Approximate values from a learned model for materials that may not exist (not first-principles results).

Calculations on hafnium silicon oxynitride glass (Hf0.72Si0.28O1.405N0.396) with ML-r²SCAN+rVV10 (remark: a learned potential made the glass) yield a modulus of elasticity of 139 GPa.
Calculations on SiCNH glass (atomic ratio Si:C:N:H = 58:14:13:15, density 1.886 g/cm³) with ML-r²SCAN+rVV10 (remark: a learned potential made the glass) yield a modulus of elasticity of 77 GPa.
With ML-r²SCAN+rVV10, we obtain for indium gallium zinc oxide glass (Ga/(In+Ga+Zn) = 0.42, Zn/(In+Ga+Zn) = 0.06) (remark: a learned potential made the glass) a modulus of elasticity of 110 GPa.
With ML-r²SCAN+rVV10, we obtain for BScOx glass (B:Sc = 54:46) (remark: a learned potential made the glass) a modulus of elasticity of 89 GPa.